Estimates, from a fitted model

Columns: ML-estimated electronic dielectric constant; ML-estimated mean atomic volume [Å³]; ML-estimated bulk modulus B [GPa]; ML-estimated tensile modulus [GPa]; ML-estimated band gap energy [electron volts]
BrCl5 | 3.73, 28.7, 6.7, 11, 2.82
ZrH4 | 7.3, 7.82, 84, 130, 2.61
CsTaO3 | 3.85, 17.42, 65, 100, 3.86
HNbGeO5 | 3.86, 11.98, 69, 120, 3.89
Sb2FeO5 | 4.74, 12.95, 96, 130, 1.99
HoSm3O6 | 3.87, 15.51, 143, 160, 4.85
Zr0.85Sc0.15O1.9259 | 4.71, 11.56, 185, 230, 5.19
Sr2CuF2O2 [I4/mmm] | 4.04, 14.16, 94, 130, 2.12
Zn3SrBa4O8 | 3.81, 16.77, 90, 100, 3.90
Li2Hg6CN6 | 6.5, 15.87, 61, 50, 1.62
Mg3Fe2Zr3O12 | 4.09, 11.29, 159, 200, 2.45
Ge3As2 | 20.9, 21.4, 49.7, 90, 0.78
AgCsC2N2 | 2.47, 26.7, 14.0, 16, 4.38
PdNCl | 6.7, 18.10, 27.3, 43, 1.56
Al0.89In0.11N | 4.36, 10.94, 192, 280, 4.88
CO5Y2 | 3.46, 12.08, 126, 150, 5.91